# Machine-learning estimates for possibly hypothetical materials (not calculations)

When CsCaSb in P4/nmm, #129 is calculated with ML-DFT-HSE06, the estimated VBM–CBM gap is 2.20 eV.
When amorphous Hf60Al40 oxynitride with 35% N is calculated with ML-r²SCAN+rVV10 (remark: a learned potential made the glass), the formation energy per atom is -2.80 eV per atom.
When β-Ga$_2$O$_3$(001) contacted by PdZn is calculated with ML-r²SCAN with HSE06 band edges (remark: this method failed a lab check), the barrier height Φ$_{Bn}$ is 1.01 eV.
When SrAsO$_3$ in Amm2, #38 is calculated with ML-GW (G₀W₀@HSE06), the estimated VBM–CBM gap is 6.00 eV.
When NiTe6 in R-3 is calculated with ML-r²SCAN+rVV10, the modulus of rigidity is 19.8 GPa.
When CaScCF(111) in P4/nmm, #129 (from the bulk band edges) is calculated with ML-DFT-HSE06, the ionization potential (IP) is 3.07 eV.
When the (010) surface of Ti3SbC in Imma is calculated with ML-DFT-r2SCAN, the E$_{surf}$ is 1.68 J/m^2.
We ran ML-DFT-r2SCAN on a neutral S vacancy in PbScS2 in R-3m (S-rich) and found that its ΔE$_f$ is 3.15 eV.
We ran ML-DFT-HSE06 on K$_2$Sr$_2$Cl$_5$F in Amm2, #38 and found that its estimated VBM–CBM gap is 6.49 eV.
When Ca$_2$HfS$_4$ in Pbam, #55 (temperature: 300) is calculated with ML-DFT-r2SCAN, the isotopically pure average lattice thermal conductivity at 300 K (r2SCAN, BTE) is 2.86 W/(m K).
When AlN(10$\bar{1}$0) contacted by Co$_2$Si is calculated with ML-DFT-r2SCAN, the interfacial energy is 2.66 J/m^2.
We ran ML-r²SCAN with HSE06 band edges on the I$_{\mathrm{Te}}$ defect in ordered BeTe$_{0.6}$Se$_{0.4}$ in I$\bar{4}$m2, #119 (in the growth limit that most favours this defect) (remark: further charges may be stable) and found that its ΔH$_f$ (E$_F$ = E$_{VBM}$ + E$_g$/2) is 1.15 eV.
We ran ML-DFT-HSE06 on TlLa$_3$O$_6$ in Cmce, #64 and found that its estimated VBM–CBM gap is 3.03 eV.
We ran an ML model of a learned potential on amorphous Si$_{0.82}$Y$_{0.11}$Al$_{0.07}$O$_{1.69}$N$_{0.147}$ and found that its ρ is 2.62 g/cm^3.
We ran ML-DFT-HSE06 on YBi$_3$H$_4$Se$_4$ in P$\bar{4}$, #81 and found that its high-frequency relative permittivity is 11.5.
When amorphous C$_{73}$H$_{27}$ (at.%, ρ = 2.452 g/cm³) is calculated with ML-r²SCAN+rVV10 (remark: a learned potential made the glass), the E is 365 GPa.
When AlAs0.5625P0.4375/In0.3125Al0.4375Ga0.25Sb on GaSb(001) is calculated with ML-HSE06 + spin-orbit coupling (remark: this method failed a lab check), the valence band offset E$_v$(AlAs$_{0.5625}$P$_{0.4375}$) − E$_v$(In$_{0.3125}$Al$_{0.4375}$Ga$_{0.25}$Sb) is -0.82 eV.
We ran ML-HSE06 + spin-orbit coupling on the AlSb$_{0.5}$As$_{0.5}$/MgTe heterojunction on CdTe(001) (remark: this method failed a lab check) and found that its conduction band offset E$_c$(MgTe) − E$_c$(AlAs$_{0.5}$Sb$_{0.5}$) is 0.91 eV.
We ran ML-RPBE on Pt$_2$Cu$_{10}$ZnAu$_{11}$(001) in P4/mmm, #123 and found that its CO adsorption energy (RPBE) is -0.30 eV.
We ran ML-DFT-r2SCAN on Os on ZnSe(001) and found that its interfacial energy is 2.43 J/m^2.
We ran ML-DFT-r2SCAN on amorphous 69.3SiO$_2$·17.6Ta$_2$O$_5$·13.1La$_2$O$_3$ (remark: a learned potential made the glass) and found that its estimated electronic band gap taking tail states into account is 4.09 eV.
We ran ML-r²SCAN with HSE06 band edges on diamond(110) contacted by Pt (remark: this method failed a lab check) and found that its barrier height Φ$_{Bn}$ is 4.08 eV.
When the v$_{\mathrm{Si}}^{×}$ defect in wurtz-stannite Ag$_2$CdSiS$_4$ (Si-rich growth conditions) is calculated with ML-DFT-r2SCAN, the ΔE$_f$ is 4.89 eV.
We ran ML-DFT-r2SCAN on YPd$_{15}$Bi$_4$ in Cm, #8 and found that its formation energy is -0.33 eV per atom.
We ran ML-r²SCAN+rVV10 on amorphous Ti56Nb28Ta16 oxide (remark: a learned potential made the glass) and found that its formation energy per atom is -3.11 eV per atom.
When Ni(001)/AlF$_3$(01$\bar{1}$2) is calculated with ML-r²SCAN+rVV10 with HSE06 band edges, the barrier height Φ$_{Bn}$ is 2.29 eV.
We ran ML-DFT-r2SCAN on BaCaMnO$_4$(100) in I4mm, #107 and found that its E$_{surf}$ is 0.91 J/m^2.
We ran ML-DFT-r2SCAN on GaSb(110) contacted by ScGa$_3$ and found that its interfacial energy is 0.64 J/m^2.
When Ba$_4$AlGa$_4$IrAu in Pmma, #51 is calculated with ML-DFT-r2SCAN, the bulk modulus B$_0$ is 36.5 GPa.
We ran ML-DFT-HSE06 on Rb$_4$CdV$_5$O$_{15}$F in P4, #75 and found that its estimated VBM–CBM gap is 4.04 eV.
We ran ML-DFT-r2SCAN on Na$_2$Co$_2$Ti$_4$O$_{11}$(010) in P$\bar{1}$, #2 and found that its E$_{surf}$ is 0.77 J/m^2.
We ran ML-DFT-r2SCAN on AgSbPAu in R3m and found that its formation energy is 0.12 eV per atom.